Surrogate-model predictions for possibly hypothetical materials.

We ran ML-r2SCAN meta-GGA on BiIn2SbMg8 (space group P3m1) (remark: without LO-TO splitting) and found that its highest optical phonon frequency at Γ is 261 cm-1.
When a-Si0.62B0.18Al0.15Zn0.05Ox is calculated with ML-r²SCAN+rVV10 (remark: a learned potential made the glass), the Young's modulus E is 60 GPa.
We ran ML-r2SCAN meta-GGA on the (10-1) surface of Ba3Al6Ge2O16 (space group C2) (from the bulk band edges) and found that its ionization energy is 7.09 eV.
When the (100) surface of Tl3TaTe4 (space group I-43m) is calculated with ML-r²SCAN+rVV10, the ionization energy is 5.61 eV.